Machine-learning estimates, not calculations

ML-predicted HSE06 gives a vacant phosphorus site beside carbon replacing an indium atom in zinc-blende InP a binding energy (positive if they attract) (C_In(+1) + v_P(0) → C_In–v_P(+1)) of 1.16 eV.
ML-estimated HSE06 gives the Si_In-Cu_i pair in In0.5Ga0.5As, with In and Ga in alternate (001) planes (the real alloy is mostly random) a binding energy (positive if they attract) (between neutral defects) of -0.26 eV.
ML-estimated HSE06 predicts that a silver atom occupying a zinc lattice site paired with a vanadium interstitial defect in wurtzite ZnO (P6₃mc) (remark: shallow levels aren't counted) has a (+/2+) level's depth below the conduction band minimum of 0.71 eV.
surrogate HSE06 predicts that B on the Si sublattice and an interstitial Ni atom on neighbouring sites in 4H-SiC has a pair binding energy for a Fermi level at mid-gap of 1.06 eV.
ML-predicted HSE06 predicts that Ga on O's site next to Ge on Al's site in sapphire (Al2O3) (remark: shallow levels aren't counted) has a +4/+2 level relative to the VBM of 2.24 eV.
estimated HSE06 predicts that the first-neighbour pair formed by Cu at an interstitial site and Cd substituting for Hf in monoclinic HfO2 has a pair binding energy for a Fermi level at mid-gap of 1.16 eV.
estimated HSE06 predicts that the Mn interstitial directly beside Mg occupying one In site in c-In2O3 has a fixed-charge binding energy (q = +3) of 2.04 eV.
ML-HSE06 predicts that the Pd_Si-N_i complex in Si-I has a binding energy (positive if they attract) (Pd_Si(-1) + N_i(0) → Pd_Si–N_i(-1)) of 1.5 eV.
ML-estimated HSE06 gives a K_i interstitial paired with an O interstitial in alpha-quartz SiO2 (P3221) (remark: shallow levels aren't counted) a E(+2/+1) − E_VBM of 0 eV.
ML-r2SCAN gives interstitial Ni atoms in charge state 0 in Ga2O3 (C2/m) (β-phase) a migration energy of 0.33 eV.
surrogate HSE06 predicts that Mg on Ti's site next to P on Ti's site in rutile TiO2 has a binding energy of the complex formed via Mg_Ti(0) + P_Ti(+1) → Mg_Ti–P_Ti(+1) of 0.51 eV.
ML-predicted HSE06 gives B at a Si site paired with Ga replacing a N atom in β-Si3N4 a complex binding energy with E_F at the conduction band's bottom of -0.59 eV.
ML-estimated HSE06 predicts that a complex of tin at a zirconium site and a zirconium atom occupying an oxygen site in monoclinic ZrO2 (P21/c) has a pair binding energy for a Fermi level at the conduction band's bottom of 0.84 eV.
surrogate HSE06 gives an extra F atom between lattice sites adjacent to Cl occupying one O site in alpha-quartz GeO2 (P3121) a binding energy of the neutral pair of 4.85 eV.
ML-HSE06 gives one Mg atom in place of a host Al atom and an extra Na atom between lattice sites side by side in wurtzite AlN a complex binding energy for total charge 0 of 0.78 eV.
surrogate HSE06 predicts that a single N vacancy next to one Lu atom in place of a host Ga atom in alpha-GaN has an energy gain upon Lu_Ga(0) + v_N(+2) → Lu_Ga–v_N(+2) of 0.45 eV.
estimated r2SCAN gives interstitial Ru in the 0 charge state in BN (hexagonal) an energy barrier for diffusion (excluding formation) of 0.31 eV.
estimated HSE06 predicts that interstitial Sr atoms in charge state +2 in C (diamond-cubic) has a rate-limiting migration barrier of 3.18 eV.
ML-estimated r2SCAN predicts that migration of interstitial Pt in WSe2 (P63/mmc) (bulk 2H, charge 0) has a migration barrier of 1.27 eV.
ML-predicted HSE06 gives arsenic at a gallium site paired with interstitial lithium in zinc-blende GaAs an energy gain upon As_Ga(+1) + Li_i(+1) → As_Ga–Li_i(+2) of -0.3 eV.
ML-r2SCAN predicts that interstitial vanadium diffusion in cubic AlAs (No. 216) (zinc-blende, q=-1) has a migration barrier of 1.36 eV.
ML-estimated HSE06 predicts that the Sr_Hf substitutional defect and the Sb_Hf substitutional defect side by side in HfZrO4 (Pc) (an ordered alloy) (remark: shallow levels aren't counted) has a (+1/-1) level measured from the valence band maximum of 1.11 eV.